Within ML-r2SCAN+rVV10, AsS (C2) is found to have a mean electron mass of 0.76 electron masses.
Within ML-r2SCAN+rVV10, Br5 Cl1 Cs2 Nb1 (I4mm, No. 107) is found to have a mean electron mass of 2.18 electron masses.